Predictions of a model fitted to DFT for real and hypothetical materials

Task: estimate the ML-HSE06+D3 result for Li2Sn2Te3 (R-3m).
Answer: total (electronic + ionic) dielectric constant 132

Q: What does ML-r²SCANh give for Tm6ReO12 (C2)?
A: The total (electronic + ionic) dielectric constant is 18.1.

Task: estimate the ML-r²SCAN result for Ga8 Gd7 Lu1 O24 (P2<sub>1</sub>, monoclinic).
Answer: total (electronic + ionic) dielectric constant 20.4

Task: estimate the ML-PBEsol+U result for Ca1 Mn4 O9 (P4/n, tetragonal).
Answer: total (electronic + ionic) dielectric constant 12.7

Task: estimate the ML-r²SCAN result for Lu2 Ni1 O5 Sr1 (Pnma, orthorhombic).
Answer: total (electronic + ionic) dielectric constant 18.3

Q: What does ML-r²SCAN give for B6 Ga1 La1 O18 Sr6 (R-3, rhombohedral)?
A: The total (electronic + ionic) dielectric constant is 11.5.

Task: estimate the ML-r²SCAN result for Ga1 O5 Rh1 Sr2 (Cccm, orthorhombic).
Answer: total (electronic + ionic) dielectric constant 13.5

Q: What does ML-r²SCAN give for As2 Cd2 Sr1 (P-3m1, trigonal)?
A: The total (electronic + ionic) dielectric constant is 19.7.

Q: What does ML-r²SCAN give for Ba1 S5 Sr1 Y2 (Cmcm, orthorhombic)?
A: The total (electronic + ionic) dielectric constant is 15.4.

Task: estimate the ML-r²SCAN result for Ca3 Ge2 O7 (I4/mmm, tetragonal).
Answer: total (electronic + ionic) dielectric constant 21.5

Q: What does ML-HSEsol give for Al1 Cd1 Li1 Sb2 (P-4m2, tetragonal)?
A: The total (electronic + ionic) dielectric constant is 15.5.

Task: estimate the ML-r²SCAN result for O4 Sr1 U1 (Pbcm, orthorhombic).
Answer: total (electronic + ionic) dielectric constant 15.7